These calculated values have been blurred a little, so none is exact

At the approximate HSE06 level, a nitrogen-on-oxygen substitution neighboring a strontium-on-hafnium substitution in baddeleyite-type HfO2 shows a trap level E_t − E_v (−/3−) of 2.5 eV.
At the approximate HSE06 level, a substitutional sulfur impurity neighboring a substitutional antimony impurity in diamond cubic Si shows a trap level E_t − E_v (+/0) of 0.88 eV.
According to approximate HSE06, an aluminum-on-titanium substitution neighboring a hydrogen interstitial defect in rutile (TiO2) (remark: sensitive to the host's soft mode) has a trap level E_t − E_v (+/0) of 0.54 eV.
At the approximate HSE06 level, the divacancy in C in Fd-3m shows a trap level E_t − E_v (2+/+) of 0.14 eV.
According to approximate HSE06, S on N's site next to Zr on Al's site in wurtzite AlN in P63mc has a trap level E_t − E_v (2+/+) of 3 eV.
At the approximate HSE06 level, an indium-on-tin substitution neighboring a potassium-on-tin substitution in α-SnO in P4/nmm shows a trap level E_t − E_v (0/2−) of 0.24 eV.
At the approximate HSE06 level, an aluminum-on-silicon substitution neighboring a vanadium-on-silicon substitution in 4H-SiC shows a trap level E_t − E_v (−/2−) of 1.93 eV.
At the approximate HSE06 level, Sr on Hf's site next to Y on Hf's site in HfZrO4 in Pc (an ordered alloy) shows a trap level E_t − E_v (0/−) of 1.09 eV.
At the approximate HSE06 level, Si on Zr's site next to Ta on Zr's site in monoclinic ZrO2 in P21/c shows a trap level E_t − E_v (+/−) of 4.86 eV.
At the approximate HSE06 level, a tantalum-on-molybdenum substitution neighboring a molybdenum vacancy in 2H-MoS2 (remark: Ta_Mo–v_Mo(-3) may not be converged) shows a trap level E_t − E_v (2−/3−) of 0.91 eV.
At the approximate HSE06 level, a sulfur-on-oxygen substitution neighboring a sodium interstitial defect in quartz (SiO2) in P3_221 shows a trap level E_t − E_v (0/−) of 5.42 eV.
According to approximate HSE06, a magnesium-on-boron substitution neighboring a boron vacancy in h-BN (remark: Mg_B–v_B(-2) may not be converged; Mg_B–v_B(-3) may not be converged; Mg_B–v_B can rearrange into a lower defect) has a trap level E_t − E_v (2−/3−) of 4.84 eV.
According to approximate HSE06, an oxygen interstitial in cubic Y2O3 has a trap level E_t − E_v (2+/+) of 0.62 eV.
At the approximate HSE06 level, a nitrogen vacancy neighboring a hydrogen interstitial defect in sinoite (Si2N2O) (remark: v_N–H_i(0) can rearrange into a lower defect; v_N–H_i can rearrange into a lower defect) shows a trap level E_t − E_v (0/2−) of 5.23 eV.
According to approximate HSE06, a nitrogen-on-arsenic substitution neighboring an oxygen-on-arsenic substitution in zinc-blende GaAs in F-43m (remark: the host may rearrange around N_As–O_As(-1)) has a trap level E_t − E_v (+/−) of 1.01 eV.
At the approximate HSE06 level, a beryllium-on-aluminum substitution neighboring a carbon-on-arsenic substitution in zinc-blende AlAs shows a trap level E_t − E_v (−/2−) of 0.49 eV.
At the approximate HSE06 level, a lanthanum-on-aluminum substitution neighboring a zinc-on-aluminum substitution in α-Al2O3 in R-3c (remark: La_Al–Zn_Al(+3) may not be converged; the host may rearrange around La_Al–Zn_Al(+2); the host may rearrange around La_Al–Zn_Al(+3)) shows a trap level E_t − E_v (3+/2+) of 0.1 eV.
According to approximate HSE06, a calcium-on-gallium substitution neighboring a lithium-on-gallium substitution in wurtzite GaN (remark: the host may rearrange around Ca_Ga–Li_Ga(+1); the host may rearrange around Ca_Ga–Li_Ga(0)) has a trap level E_t − E_v (+/0) of 0.67 eV.
At the approximate HSE06 level, Li on Ga's site next to interstitial Li in beta-Ga2O3 in C2/m shows a trap level E_t − E_v (+/0) of 0.64 eV.
At the approximate HSE06 level, an arsenic vacancy neighboring a hydrogen interstitial defect in cubic BAs (remark: v_As–H_i(0) can rearrange into a lower defect; v_As–H_i(-1) can rearrange into a lower defect; v_As–H_i can rearrange into a lower defect) shows a trap level E_t − E_v (0/−) of 0.71 eV.
At the approximate HSE06 level, a hafnium-on-indium substitution neighboring a nitrogen-on-oxygen substitution in cubic In2O3 (remark: Hf_In–N_O(+5) has rearranged away from the named sites; Hf_In–N_O(+5) may not be converged; Hf_In–N_O(+3) has rearranged away from the named sites) shows a trap level E_t − E_v (5+/3+) of 0.75 eV.
According to approximate HSE06, a chlorine-on-tellurium substitution neighboring a hydrogen interstitial defect in sphalerite ZnTe (remark: the host may rearrange around Cl_Te–H_i(-2); at or just beyond a band edge in HSE06) has a trap level E_t − E_v (0/2−) of 1.77 eV.
According to approximate HSE06, an aluminum-on-lanthanum substitution neighboring a germanium-on-lanthanum substitution in A-type La2O3 has a trap level E_t − E_v (−/3−) of 4.38 eV.
According to approximate HSE06, a lithium-on-zinc substitution neighboring a silicon-on-gallium substitution in indium gallium zinc oxide InGaZnO4 in P2/m (ordered alloy) has a trap level E_t − E_v (+/0) of 0.49 eV.
According to approximate HSE06, a boron-on-magnesium substitution neighboring a lithium-on-magnesium substitution in periclase (MgO) (remark: at or just beyond a band edge in HSE06) has a trap level E_t − E_v (−/2−) of 6.7 eV.
At the approximate HSE06 level, a silicon vacancy neighboring a hydrogen interstitial defect in β-Si3N4 (remark: the host may rearrange around v_Si–H_i(-1)) shows a trap level E_t − E_v (−/3−) of 1.97 eV.
According to approximate HSE06, an oxygen vacancy neighboring a hydrogen interstitial defect in quartz-type GeO2 (remark: v_O–H_i(+3) may not be converged) has a trap level E_t − E_v (3+/+) of 2.12 eV.
At the approximate HSE06 level, a gallium-on-tin substitution neighboring an oxygen vacancy in rutile SnO2 in P4_2/mnm shows a trap level E_t − E_v (2+/+) of -0.45 eV.